Surrogate-model predictions

Calculations on I-42d CuInSe2(110) on I4/mmm Sm2O2Te(103) with surrogate r2SCAN+rVV10 yield an ideal work of separation of 0.6 J m⁻².

With surrogate r2SCAN+rVV10, we obtain for Pd(111) bonded to Nb2C(01−12) (remark: this method has passed no lab check, and failed one on pairs that react) an ideal work of separation of 4.1 J m⁻².

Calculations on TaN(10-11) [P-6m2] covered by cubic TiRu(111) with surrogate r2SCAN+rVV10 yield an ideal work of separation of 4.7 J m⁻².

Calculations on tetragonal BaHI(001) covered by β′-NbRu(101) with surrogate r2SCAN+rVV10 (remark: this method failed a lab check: work of separation) yield an ideal work of separation of 0.8 J m⁻².